# Surrogate-model predictions for real and hypothetical materials

When the interface of ZnTe0.1875Se0.8125 with Al0.625In0.375Sb, strained to In0.875Ga0.125P (110) is calculated with ML-HSE06 + spin-orbit coupling (remark: this method failed a lab check), the valence band step from In0.375Al0.625Sb to ZnSe0.8125Te0.1875 is -1.53 eV.

We ran an ML model of a learned potential on glassy SiTaOxNy (Si:Ta = 66:34, O:N = 93:7) and found that its ρ is 3.92 g cm⁻³.

We ran ML-r²SCAN on copper containing dissolved rhodium at 500 kelvin and found that its grain-boundary segregation free energy ΔG_seg is -0.13 eV.

We ran ML-r2SCAN+rVV10 on Ba4HfN4 (barium hafnium nitride) (space group P4_2/nmc) and found that its shear modulus G is 22.1 GPa.